Machine-learning estimates, not calculations

According to surrogate DFT (r2SCAN), diffusion of interstitial Mo in α-quartz GeO2 (triply positive) has a migration barrier of 1.04 eV. At the ML-DFT (r2SCAN) level, Ag migration by the interstitial mechanism in Si3N4 (P63/m) (β-phase, charge +2) shows a migration barrier of 0.14 eV.